Learned estimates of DFT results for known or invented materials (not first-principles results).

Dy₃GaO₆ (100) surface [P1]
functional: ML-DFT-r2SCAN
remark: 4f levels left out
ionization potential (IP): 5.34 eV

AgPaO₃ (100) surface [Pm3̄m]
functional: ML-DFT-r2SCAN
ionization potential (IP): 5.76 eV

Sr4Ca6Si15Te15 [P-1], (010) surface
functional: ML-r2SCAN+D4
ionization potential (IP): 4.48 eV

Cs₃UAs₂S₁₀ (101̄) surface [C2/c]
functional: ML-r2SCAN+rVV10
ionization potential (IP): 4.92 eV

C14H12N2O2 [Pc], (111) surface
functional: ML-r2SCAN+rVV10
ionization potential (IP): 5.53 eV

SrCa8Bi6 [R-3], (010) surface
functional: ML-r2SCAN+rVV10
ionization potential (IP): 3.75 eV

CuHgSi3As5 [C2], (001) surface
functional: ML-DFT-r2SCAN
ionization potential (IP): 4.76 eV

YSbSe₃ (100) surface [Pnma]
functional: ML-r2SCAN+rVV10
ionization potential (IP): 5.55 eV

TlSbO3 [P-31c], (10-10) surface
functional: ML-r2SCAN+rVV10
ionization potential (IP): 5.90 eV

Sr₆Tl₂Si₄O₉ (011̄2) surface [R3̄m]
functional: ML-r2SCAN+rVV10
ionization potential (IP): 3.13 eV

LuBi2O4At [P4/mmm], (113) surface
functional: ML-DFT-r2SCAN
ionization potential (IP): 5.22 eV

CsMnAs (001) surface [P4/nmm]
functional: ML-r2SCAN+rVV10
ionization potential (IP): 1.28 eV

K₄GaAl₂Si₃O₁₂Cl (010) surface [Cc]
functional: ML-DFT-r2SCAN
ionization potential (IP): 5.27 eV

Sb₄Se₄ (021) surface [C2/c]
functional: ML-DFT-r2SCAN
ionization potential (IP): 5.00 eV

Bi2ZrO5 [Cmc21], (310) surface
functional: ML-DFT-r2SCAN
ionization potential (IP): 6.32 eV

Sr(BrO₃)₂·H₂O (100) surface [P2₁/c]
functional: ML-DFT-r2SCAN
ionization potential (IP): 7.34 eV

Be₃InPS₃ (011̄2) surface [R3m]
functional: ML-r2SCAN+rVV10
ionization potential (IP): 5.92 eV

Mg₉B₂N₈ (110) surface [P2₁3]
functional: ML-DFT-r2SCAN
ionization potential (IP): 3.46 eV

CaBa2F6 [P42/mnm], (110) surface
functional: ML-DFT-r2SCAN
ionization potential (IP): 7.53 eV

LaBi₃O₆ (011) surface [P1]
functional: ML-r2SCAN+rVV10
ionization potential (IP): 4.98 eV

Ca₂YB₂N₄Cl (0001) surface [P3̄m1]
functional: ML-DFT-r2SCAN
ionization potential (IP): 6.32 eV

C₁₇H₁₅NO₄ (102) surface [P1]
functional: ML-DFT-r2SCAN
ionization potential (IP): 5.53 eV

Sr₂GaTiS₅ (130) surface [Cmc2₁]
functional: ML-r2SCAN+rVV10
ionization potential (IP): 3.93 eV

KPbPS₄ (010) surface [Pnma]
functional: ML-r2SCAN+rVV10
ionization potential (IP): 5.36 eV

ZnIn₂As₂Se (112̄0) surface [P3m1]
functional: ML-r2SCAN+rVV10
ionization potential (IP): 5.27 eV

In₃AsS₃ (010) surface [Cm]
functional: ML-DFT-r2SCAN
ionization potential (IP): 5.91 eV

CsLaP₂S₆ (100) surface [P2₁/c]
functional: ML-r2SCAN+rVV10
ionization potential (IP): 5.59 eV

NaNdBr₄ (111̄) surface [P1̄]
functional: ML-DFT-r2SCAN
remark: 4f levels left out
ionization potential (IP): 7.31 eV

Os₅Ag₂S₆ (001) surface [I4₁22]
functional: ML-r2SCAN+rVV10
ionization potential (IP): 4.80 eV

Ti6Sn7O26 [C2/c], (110) surface
functional: ML-DFT-r2SCAN
ionization potential (IP): 7.79 eV

CuBe₅O₆ (601) surface [C2/m]
functional: ML-r2SCAN+U+rVV10
ionization potential (IP): 6.23 eV

TlCuGeSe₃ (001) surface [Fddd]
functional: ML-DFT-r2SCAN
ionization potential (IP): 4.78 eV